Surrogate-model predictions

When a film of tetragonal tin(110) on fluorite-type nickel disilicide (111) is calculated with ML-r2SCAN+rVV10, the ideal work of separation (W_sep) is 1.49 J/m^2.
When a film of cubic SrHg(100) on orthorhombic Ba3P4(110) is calculated with ML-r2SCAN+rVV10 (remark: this method failed a lab check: work of separation), the ideal work of separation (W_sep) is 0.98 J/m^2.
When a film of cubic LaNi2(111) on cubic LuRh2(111) is calculated with ML-r2SCAN+rVV10, the ideal work of separation (W_sep) is 3.8 J/m^2.
When a film of tetragonal barium tungstate (001) on perovskite praseodymium scandate (001) is calculated with ML-r2SCAN+rVV10, the ideal work of separation (W_sep) is 1.14 J/m^2.
We ran ML-r2SCAN+rVV10 on a film of fcc copper(111) on cubic barium fluoride (110) (remark: this method failed a lab check: work of separation) and found that its ideal work of separation (W_sep) is 0.36 J/m^2.
We ran ML-r2SCAN+rVV10 on a film of monoclinic tantalum diantimonide (10-1) on hexagonal LaZn5(11-21) and found that its ideal work of separation (W_sep) is 1.62 J/m^2.
We ran ML-r2SCAN+rVV10 on a film of fcc actinium(100) on orthorhombic thorium disulfide (100) (remark: this method failed a lab check: work of separation) and found that its ideal work of separation (W_sep) is 1.84 J/m^2.
When a film of hexagonal Mo2GaC(0001) on trigonal CaZn2As2(10-11) is calculated with ML-r2SCAN+rVV10 (remark: this method failed a lab check: work of separation), the ideal work of separation (W_sep) is 2.39 J/m^2.
We ran ML-r2SCAN+rVV10 on a film of tetragonal iron platinum (001) on tetragonal tungsten disilicide (001) and found that its ideal work of separation (W_sep) is 4.43 J/m^2.
We ran ML-r2SCAN+rVV10 on a film of cubic iron rhodium (100) on tetragonal copper zinc germanium sulfide (001) (remark: this method failed a lab check: work of separation) and found that its ideal work of separation (W_sep) is 2.62 J/m^2.
When a film of Td-WTe2(001) on monoclinic bismuth vanadate (110) is calculated with ML-r2SCAN+rVV10 (remark: this method failed a lab check: work of separation), the ideal work of separation (W_sep) is 0.34 J/m^2.
When a film of hexagonal tantalum diboride (10-11) on thortveitite-type indium disilicate (010) is calculated with ML-r2SCAN+rVV10 (remark: this method failed a lab check: work of separation), the ideal work of separation (W_sep) is 1.4 J/m^2.